Machine-learning estimates, not calculations

compound & system & method & binding energy, neutral complex from neutral partners [eV] \\
\hline
3C-SiC & complex of carbon at a silicon site and an extra, interstitial chromium atom & surrogate HSE06 & 1.75 \\